Machine-learning estimates, not calculations

[estimated r2SCAN+rVV10] C2/c Ta6S (10-1)/Pnma YAlO3 (001) stack (remark: this method failed a lab check: work of separation): ideal work of separation (W_sep) = 2.25 J/m^2
[estimated r2SCAN+rVV10] Cd(0001) on N-ended TaN(0001) (tungsten carbide structure) (remark: this method has passed no lab check, and failed one on pairs that react): separation work = 1.53 J/m^2
[estimated r2SCAN+rVV10] Cmcm TaB(010) on P3121 Se(10-10) (remark: this method failed a lab check: work of separation): ideal work of separation (W_sep) = 3.7 J/m^2
[estimated r2SCAN+rVV10] Fm-3m Al (110)/P6/mmm ScB2 (10-11) stack: ideal work of separation (W_sep) = 2.6 J/m^2
[estimated r2SCAN+rVV10] Pnma SrZnO2(100) on P63/mmc TlInS2(0001): ideal work of separation (W_sep) = 0.32 J/m^2
[estimated r2SCAN+rVV10] I4/mcm Cr5B3(112) on Pnma YCuS2(100) (remark: this method failed a lab check: work of separation): ideal work of separation (W_sep) = 2.5 J/m^2
[estimated r2SCAN+rVV10] Pnma FeB(210) on F-43m GaAs(100) (remark: this method failed a lab check: work of separation): ideal work of separation (W_sep) = 1.47 J/m^2
[estimated r2SCAN+rVV10] Pnma NiSi (001)/Pm-3n Nb3Ge (100) stack: ideal work of separation (W_sep) = 4.19 J/m^2
[estimated r2SCAN+rVV10] I4/mcm Hf2Si (001)/Fm-3m ZrC (100) stack: ideal work of separation (W_sep) = 3.65 J/m^2
[estimated r2SCAN+rVV10] C2/m Sr2Ru3O10(10-1) on P4/mmm NbIr(110): ideal work of separation (W_sep) = 4.65 J/m^2
[estimated r2SCAN+rVV10] Cmcm V2B3(111) on Pm-3m NiAl(110): ideal work of separation (W_sep) = 3.15 J/m^2
[estimated r2SCAN+rVV10] R-3m Y2C(0001) on Pnma Ca2Sn(001) (remark: this method failed a lab check: work of separation): ideal work of separation (W_sep) = 1.32 J/m^2